Estimates, from a fitted model

For each compound: ML-estimated Debye temperature [kelvins]; ML-estimated enthalpy of formation [eV per atom]
Fe$_{0.98}$Rh$_{0.02}$ = 456, 0.01
CoCeP$_{4}$Si$_{2}$ = 426, -0.71
SrCl = 212, -2.1
NbRhBV = 486, -0.59
CrCa$_{3}$N$_{4}$ = 466, -1.1
Pb$_{0.4}$Sn$_{0.6}$Se$_{0.2}$Te$_{0.8}$ = 185, -0.35
HfFe$_{5.88}$Co$_{0.12}$Ga$_{6}$ = 390, -0.30
Sn$_{2}$Ti = 309, -0.34
LiVSm$_{0.0008}$In$_{0.0043}$O$_{3}$ = 420, -2.4
NbGeB = 550, -0.59
NiZn$_{2}$Ca$_{2}$As$_{5}$ = 265, -0.66
Bi$_{3}$Hg$_{9}$Zr = 102, -0.08
Au$_{5}$Si$_{3}$ = 203, -0.04
LaNi2Sb2C = 289, -0.47
Si$_{4}$Sc = 583, -0.30
W$_{3}$Re$_{7}$ [No. 217] = 337, 0.02
HoPSe = 309, -1.6
Ir$_{0.95}$Hg$_{0.05}$ = 384, 0.06
Ta$_{3}$LiNa$_{2}$ = 199, 0.18
TaSe$_{1.83}$Te$_{0.17}$ = 191, -0.9
Zr$_{2}$Ni$_{0.93}$Fe$_{0.07}$ [No. 140] = 225, -0.35
CrNiTe = 247, -0.28
Pt$_{5}$H$_{2}$As = 206, -0.13
As$_{0.1}$Mg$_{0.9}$Ga$_{2}$ = 272, -0.16